ML estimates (not simulated directly)

| Crystal | Space group | Functional | Hole mass [m_e] |
|---|---|---|---|
| orthorhombic ordered Na2AuAs0.5P0.5 | Amm2, #38 | ML-r²SCAN | 0.46 |
| Li2CdSnF8 | I-4 | ML-r²SCAN | 13.3 |